Compound; Symmetry; Method; Remark; Result
orthorhombic K2MgTe4Ti; #59; ML-r2SCAN+rVV10; -; hole mass 0.92 m_e
hexagonal C2Cr4GeSb; #187; ML-r²SCAN; -; plasma frequency 2.84 eV
orthorhombic Ti3B4(001) on top of tetragonal La2O2Te(101); -; ML-r2SCAN+rVV10 with HSE06 band edges; this method failed a lab check; electron barrier 0.43 eV
non-crystalline barium-nickel-nitrogen-hydrogen (24 at.% Ba, 7 at.% Ni, 26 at.% N and 43 at.% H, mass density 2.002 g cm⁻³); -; ML-r²SCAN; a learned potential made the glass; static dielectric constant 12.9